compound; space group; functional; result
EuGaAs2; R-3c, rhombohedral; ML-r2SCAN; rigidity modulus 26.3 GPa
Tl2CdMoF6; Fm-3m, cubic; ML-r2SCAN+U; estimated energy gap 2.03 eV